Estimates from a network trained on simulations for possibly hypothetical materials (not calculations).

Calculations on Ca3V2GaBiO11 (space group #2) with ML-r2SCAN yield a static k value of 15.

With ML-r²SCAN+rVV10 with HSE06 band edges, we obtain for the Au (111)/MnTe (11-20) contact (remark: this method failed a lab check) an electron barrier height of 0.8 eV.

Calculations on the (001) surface of Sr3Pd4 (space group I4/mmm) with ML-r²SCAN+rVV10 yield a WF of 2.5 eV.

Calculations on MgCdSe2 (space group #31) with ML-r²SCANh yield a high-frequency dielectric constant of 5.0.

With ML-r²SCAN+rVV10, we obtain for a Fe (110)/SrO (110) stack (remark: this method failed a lab check) a work of separation (WoS) of 1.7 J m⁻².

Calculations on NaLi3Pa4O12 (space group #204) with ML-r2SCAN yield a valence-band hole effective mass of 1.6 m₀.

With ML-r2SCAN, we obtain for the (010) surface of LiMnAl2 (space group Cmcm) a WF of 3.4 eV.

With ML-r2SCAN, we obtain for the (42-1) surface of Sr3Ga2P4 (space group C2/c) (from the bulk band edges) an ionization potential (IP) of 3.7 eV.